# Surrogate-model predictions for materials that may not exist

Pnma YF3(101) on Pm-3m BaZrO3(100), fit 4 by ML-r²SCAN+rVV10 with HSE06 band edges => valence-band offset (YF₃ minus BaZrO₃) -3.6 eV
BaTe(100)/HoN(100) heterojunction by ML-r²SCAN+rVV10 with HSE06 band edges (remark: 4f levels left out) => valence-band offset (BaTe minus HoN) -0.6 eV
Cs₂TeBr₆(100)/Ag₂BaSnSe₄(001) heterojunction by ML-r²SCAN+rVV10 with HSE06 band edges => valence-band offset (Cs₂TeBr₆ minus Ag₂BaSnSe₄) -1.5 eV
P21/c HfO2(10-1) on P-43m Cu3TaTe4(100) by ML-r²SCAN+rVV10 with HSE06 band edges => valence-band offset (HfO₂ minus Cu₃TaTe₄) -2.5 eV
SrBi₂O₄(100)/NiFe₂O₄(100) [spinel (110)] heterojunction by ML-r²SCAN+rVV10 with HSE06 band edges => valence-band offset (SrBi₂O₄ minus NiFe₂O₄) 0.0 eV
AgAlS₂(101)/NaI(110) heterojunction by ML-r²SCAN+rVV10 with HSE06 band edges => valence-band offset (AgAlS₂ minus NaI) 0.6 eV
R-3m RbDyS2(11-20) on P3121 GeO2(10-10) by ML-r²SCAN+rVV10 with HSE06 band edges (remark: 4f levels left out) => valence-band offset (RbDyS₂ minus GeO₂) 2.7 eV
ZnSnSb₂(101)/BaCu₂O₂(001) heterojunction by ML-r²SCAN+rVV10 with HSE06 band edges => valence-band offset (ZnSnSb₂ minus BaCu₂O₂) 1.2 eV
P42/mnm MgF2(100) on F-43m AgI(110), fit 2 by ML-r²SCAN+rVV10 with HSE06 band edges => valence-band offset (MgF₂ minus AgI) -5.2 eV
KF(100)/Mg₂Si(111) heterojunction by ML-r²SCAN+rVV10 with HSE06 band edges => valence-band offset (KF minus Mg₂Si) -6.9 eV
HfS₂(0001)/MgF₂(101) heterojunction by ML-r²SCAN+rVV10 with HSE06 band edges => valence-band offset (HfS₂ minus MgF₂) 3.7 eV
SnSe(010) [Cmcm]/Si₂N₂O(110) heterojunction by ML-r²SCAN+rVV10 with HSE06 band edges => valence-band offset (SnSe minus Si₂N₂O) 2.3 eV
Pnma Sb2Se3(100) on Fd-3m Si(110), fit 2 by ML-r²SCAN+rVV10 with HSE06 band edges => valence-band offset (Sb₂Se₃ minus Si) -0.4 eV
K₂HgO₂(001)/Zr₃GeO₈(001) heterojunction by ML-r²SCAN+rVV10 with HSE06 band edges => valence-band offset (K₂HgO₂ minus Zr₃GeO₈) 2.9 eV
Cu₃TaS₄(110)/orthorhombic NdAlO₃(100) heterojunction by ML-r²SCAN+rVV10 with HSE06 band edges (remark: 4f levels left out) => valence-band offset (Cu₃TaS₄ minus NdAlO₃) 2.3 eV
Y₃TaO₇(100)/monoclinic BiVO₄(010) heterojunction by ML-r²SCAN+rVV10 with HSE06 band edges => valence-band offset (Y₃TaO₇ minus BiVO₄) 0.4 eV